Learned estimates of DFT results for known or invented materials (not first-principles results).

With ML-HSE06 hybrid DFT, we obtain for the (100) surface of tetragonal Cd1 Te2 Zn1 (No. 115) (from the bulk band edges) an ionization energy of 5.66 eV.
Calculations on monoclinic Cl2 F2 Mn1 Tl2 (No. 12) with ML-r2SCAN+rVV10 yield an estimated VBM–CBM gap of 2.78 eV.